Within ML-RPBE, the (010) face of CuTiSbS2 (Cmc2_1, #36) is found to have an E_ads of OH (RPBE) of 0.47 eV.

Within ML-r²SCAN, Mg2Fe2OTe3 (P-4m2, #115) is found to have an elastic shear modulus of 18.4 GPa.

The (11-22) surface of YPt4Zn4 (P63/mmc) was studied in ML-r²SCAN, where its electron work function equals 4.20 eV.

Within ML-r²SCAN, the (110) face of IrIn (Pm-3m, #221) is found to have an electron work function of 4.81 eV.

Hf4ZnC2P (P-6m2) was studied in ML-HSE06, where its predicted VBM–CBM gap equals 0.00 eV.

Within ML-r2SCAN+rVV10, the (001) face of ScAs3N6 (P2_1/m, #11) (from the bulk band edges) is found to have an ionization energy of 5.98 eV.

Within ML-r²SCAN, HfSi2 deposited on ZnSe(001) is found to have an areal energy density of the interface of -0.14 J/m2.

a-Sc21.1Si18.7O42.1N18 was studied in an ML model of a learned potential, where its density (d) equals 3.29 g/cm³.